formula & symmetry & method & effective mass of electrons [m_0] \\
\hline
CdInO(BO3) & Pnma & ML-DFT-r2SCAN & 0.34 \\